| Crystal | Space group | Functional | Energy of formation [eV per atom] |
|---|---|---|---|
| Hg₃Cd₄Se₄S₃ | I-4m2 | ML-r2SCAN+rVV10 | -0.51 |
| Sc₅MoTcC₇ | Amm2 | ML-DFT-r2SCAN | -0.51 |